Provenance: each value below was estimated by a machine-learned model emulating the named method, and none was calculated or measured. Some random noise has been added.

The estimated DFT (r2SCAN) data give the segregation energy (energy change on moving the dopant from inside the semiconductor to its most stable interface site) for a substitutional Sb atom located at the silicon(100)/NbNi3 boundary (remark: an idealized interface) as about -1.12 eV.
As for Ge at a site normally held by Si sitting between the Ni3Ge film and the silicon(111) surface (remark: an idealized interface), the interface segregation energy (lowest-energy interface site minus semiconductor bulk site) with estimated DFT (r2SCAN) comes out at -0.10 eV.
Checked the estimated DFT (r2SCAN) interface segregation energy (referenced to the dopant inside the semiconductor, negative if the best interface site attracts it) for an extra Zn atom between lattice sites where platinum digermanide meets silicon(100) (remark: an idealized interface) and got -2.43 eV.
For interstitial Mo at the interface that silicon(100) forms with platinum digermanide (remark: an idealized interface), the interface segregation energy (referenced to the dopant inside the semiconductor, negative if the best interface site attracts it) expected from estimated DFT (r2SCAN) is -2.0 eV.
The estimated DFT (r2SCAN) data give the segregation energy for an interstitial Co atom at the interface of barium monogermanide on silicon(100) (remark: an idealized interface) as -1.34 eV.
In the estimated DFT (r2SCAN) description of amorphous Hf0.5Zr0.5O1.45N0.36 on silicon(100) with interstitial Au at the interface (remark: an idealized interface; a learned potential made the glass), the segregation energy (minimum dopant energy over interface sites minus its energy within the semiconductor) is -1.3 eV.
Question: For the W interstitial sitting between the palladium monogermanide (MnP type) film and the germanium(100) surface (remark: an idealized interface), what is the segregation energy (final minus initial energy as the dopant leaves the semiconductor interior for the best interface site) in estimated DFT (r2SCAN)? Answer: -3.1 eV.
Estimated solute segregation energy (energy with the dopant at its preferred interface site less that with it in the semiconductor) for an interface between ScIn3 (relaxed from COD 1539387) and silicon(100) containing Se on the Si sublattice (remark: an idealized interface) (estimated DFT (r2SCAN)): -3.0 eV.
In this work, the segregation energy per atom (most stable interface position minus a position inside the semiconductor) for a single Ni interstitial placed at the Pt2Ge-on-silicon(111) interface (remark: an idealized interface) at the estimated DFT (r2SCAN) level is -1.40 eV.
Estimated DFT (r2SCAN) segregation energy per dopant atom for the Sb_Si substitutional defect located at the SiGe(100)/magnesium (hcp) boundary (remark: an idealized interface): -2.5 eV.
The estimated DFT (r2SCAN) result for the dopant segregation energy (positive if the dopant prefers the semiconductor interior to every interface site) of one Nb atom in an interstitial position in the interfacial region of lithium/SiGe(100) (remark: an idealized interface) is -0.55 eV.
Based on estimated DFT (r2SCAN), the best-site segregation energy (interface minus semiconductor interior) for C at an interstitial site at the YZn (relaxed from COD 1541248)/silicon(110) interface (remark: an idealized interface) is estimated at -2.22 eV.
